# Predictions of a model fitted to DFT for real and hypothetical materials (not simulated directly)

- TiRu2CuMg2 intermetallic (P4/mmm, tetragonal): ML-r2SCAN energy of formation -0.27 eV/atom
- Pa3Fe2Al3 intermetallic (Cmcm, orthorhombic): ML-r2SCAN bulk modulus 96 GPa
- pyrite-type PdSb2(111)/trigonal PtSe2(0001) interface: ML-r2SCAN+rVV10 (remark: this method failed a lab check) work of separation 0.95 J/m²
- SrCaMgSi2O7 (P21), La on Sr's site, in the growth that favours it most: ML-r2SCAN with HSE06 band edges (remark: further charges may be stable) formation energy with Fermi level in mid gap -0.96 eV